Estimates from a network trained on simulations (not calculations):

With ML-r²SCAN, we obtain for Al3Re on amorphous ZrO2 with 7 O/nm² between them (remark: a learned potential made the glass) an unrelaxed work of separation of 3.1 J/m2. With ML-r2SCAN+rVV10, we obtain for K$_{3}$GdCl$_{6}$ in No. 14 a m$_{e}$* of 48 mₑ. With ML-r2SCAN+rVV10, we obtain for the (110) CsGaSb3 surface in P2_1/c a valence band maximum below the vacuum level of 3.5 eV. With an ML model of a calculation of effective masses (r2SCAN on HSE06's structure, without spin-orbit coupling), we obtain for Na$_{2}$GaBS$_{4}$ in No. 82 a ⟨m$_{h}$*⟩ of 1.0 mₑ. Calculations on hafnium lutetium silicon oxynitride glass (Lu/(Hf+Lu+Si) = 0.2, Si/(Hf+Lu+Si) = 0.06, N/(N+O) = 0.62) with ML-r2SCAN+rVV10 (remark: a learned potential made the glass) yield a Young's modulus E of 157 GPa. With ML-r²SCAN, we obtain for the (10-14) surface of Y2Tc3Al in P63/mmc a r²SCAN ΔE$_{ads}$(O) of -2.3 eV. Calculations on the (010) surface of Pt4CuSb3 in Ibam with ML-RPBE yield a surface formation energy of 0.4 J/m2. Calculations on the KYTi$_{2}$O$_{6}$(110) surface in No. 31 with ML-r²SCAN yield a valence band maximum below the vacuum level of 5.8 eV. Calculations on the (011) surface of Nd2CdPtO6 in P21/c with ML-RPBE yield a DFT-RPBE OH adsorption energy of 0.4 eV. Calculations on $\mathrm{Ti_{Ta}}$ in tantalum oxide phosphate in No. 85 with ML-r2SCAN+rVV10 with HSE06 band edges (remark: further charges may be stable) yield a transition level ε(0/+1) measured from the VBM of 1.0 eV. Calculations on BaCdAlF$_{7}$ in No. 13 with ML-r²SCAN yield an average lattice thermal conductivity κ$_{L}$ at 300 K without isotope scattering (Boltzmann transport equation, r2SCAN) of 1.4 W/m·K. With ML-r²SCAN, we obtain for a dilute Co solute in Ni in Im-3m a heat of solution with respect to the pure elemental solute of 0.0 eV.